Q: What does ML-r2SCAN meta-GGA give for the Ga2AsP(001)–IrGa interface?
A: The interfacial energy σ is 0.78 J/m².